1. CdSe/InAlSb (56.25% In) heterojunction (substrate: InSb(110)): ML-HSE06+SOC (remark: this method failed a lab check) VBM of CdSe relative to In₀.₅₆₂₅Al₀.₄₃₇₅Sb -1.07 eV
2. In0.375Al0.4375Ga0.1875As/Cd0.0625Mg0.9375Se on InP(001): ML-HSE06+SOC (remark: this method failed a lab check) VBM of In₀.₃₇₅Al₀.₄₃₇₅Ga₀.₁₈₇₅As relative to Cd₀.₀₆₂₅Mg₀.₉₃₇₅Se 1.58 eV
3. In₀.₆₈₇₅Al₀.₂₅Ga₀.₀₆₂₅Sb/InAlSb (62.5% In) heterojunction (substrate: InSb(001)): ML-HSE06+SOC (remark: this method failed a lab check) VBM of In₀.₆₈₇₅Al₀.₂₅Ga₀.₀₆₂₅Sb relative to In₀.₆₂₅Al₀.₃₇₅Sb 0.04 eV
4. InGaP (75% In)/In₀.₁₈₇₅Al₀.₈₁₂₅As₀.₃₁₂₅P₀.₆₈₇₅ heterojunction (substrate: GaSb(001)): ML-HSE06+SOC (remark: this method failed a lab check) VBM of In₀.₇₅Ga₀.₂₅P relative to In₀.₁₈₇₅Al₀.₈₁₂₅As₀.₃₁₂₅P₀.₆₈₇₅ 0.09 eV